| formula | space group | system | theory | remark | result |
|---|---|---|---|---|---|
| Ba2Ag(BO3)2 | C2/m, #12 | - | ML-r²SCAN | - | mean electron mass 1.19 m_e |
| Sr4Ga6O12Se | P-1 | - | ML-HSE06 | without LO-TO splitting | top optical phonon 820 cm-1 |
| La2YScI12 | P-6, #174 | - | ML-r²SCAN+rVV10 | - | mean electron mass 6.1 m_e |
| RaUTl6Se7S3 | Pmn21 | - | ML-r²SCAN | - | electronic permittivity 8.4 |
| BeS | F-43m | As on S's site, in the growth that favours it most | ML-r²SCAN with HSE06 band edges | further charges may be stable | formation energy with Fermi level in mid gap 1.17 eV |
| Cu16Be8SrGe8S31 | P1, #1 | - | ML-r²SCANh | - | energy of formation -0.67 eV/atom |
| molybdenum (Mo) | - | dilute V solute | ML-r²SCAN | - | heat of solution from its element -0.51 eV |
| monoclinic LuNbO4 (010)/tetragonal WO3 (001) stack | - | - | ML-r²SCAN+rVV10 | this method failed a lab check | work of separation 0.53 J/m² |
| C14H18N12RuO8 | P-1, #2 | - | ML-r²SCAN+rVV10 | - | mean electron mass 12.2 m_e |
| yttrium orthovanadate (YVO4) | I41/amd, #141 | point defect Zr_Y | ML-r²SCAN with HSE06 band edges | further charges may be stable | transition level above valence band (+1/0) 3.68 eV |
| non-crystalline 54.3TiO2·30.1PbO·9.2La2O3·6.4Nb2O5 | - | - | ML-r²SCAN | a learned potential made the glass | static dielectric constant 26.6 |
| SrNiZn | P-62m | - | ML-r²SCAN | - | plasma frequency 3.72 eV |
| Re solute in Al at 500 K | - | - | ML-r²SCAN | - | free energy of segregation to grain boundaries -0.30 eV |
| Mg2SnSiN4 | Pmn21, #31 | point defect v_Si | ML-r²SCAN with HSE06 band edges | further charges may be stable | transition level above valence band (+1/0) 1.96 eV |
| CrSn2 | P6/mmm, #191 | (20-21) slab | ML-r²SCAN | - | surface energy 0.70 J/m2 |
| CrTiO3 | P-1, #2 | (0 1 0) slab | ML-r²SCAN | - | ionization energy 4.11 eV |